ML estimates (not first-principles results)

Calculations on Ca5Ti3Mn5Sb3ClO28 (space group P63) (evaluated at temperature T = 300 K) with ML-r²SCAN+U yield a heat-carrier mean free path (median) of 21.2 nm.
Calculations on BaSnSe3O9 (space group P-6c2) (evaluated at temperature T = 300 K) with ML-r2SCAN yield a heat-carrier mean free path (median) of 17.7 nm.
With ML-r2SCAN, we obtain for SrAg(SeO4)2 (space group P-1) (evaluated at temperature T = 300 K) a heat-carrier mean free path (median) of 5.7 nm.
Calculations on TiMn4In4SbAsO17 (space group I222) (evaluated at temperature T = 300 K) with ML-r²SCAN+U yield a heat-carrier mean free path (median) of 30.1 nm.
With ML-r2SCAN, we obtain for LaAl2As9N18 (space group P3) (evaluated at temperature T = 300 K) a heat-carrier mean free path (median) of 75 nm.
Calculations on MgMn2(PO4)2 (space group P1) (evaluated at temperature T = 300 K) with ML-r²SCAN+U yield a heat-carrier mean free path (median) of 24.6 nm.
Calculations on CoTmF6 (space group P-1) (evaluated at temperature T = 300 K) with ML-r²SCAN+U+rVV10 yield a heat-carrier mean free path (median) of 9.8 nm.
With ML-r2SCAN, we obtain for HgAc4O7 (space group Pmn21) (at 300 K) a heat-carrier mean free path (median) of 23.9 nm.
With ML-r²SCAN+U, we obtain for Sr2CrNbO6 (space group P-1) (at 300 K) a heat-carrier mean free path (median) of 6.1 nm.
With ML-r²SCAN+rVV10, we obtain for ThHTeBr (space group R3m) (evaluated at temperature T = 300 K) a heat-carrier mean free path (median) of 60 nm.
Calculations on H14W3C22N2O5 (space group P-1) (evaluated at temperature T = 300 K) with ML-r2SCAN yield a heat-carrier mean free path (median) of 25.6 nm.
Calculations on Na3Cd2SbO6 (space group C2/m) (evaluated at temperature T = 300 K) with ML-r2SCAN yield a heat-carrier mean free path (median) of 30.1 nm.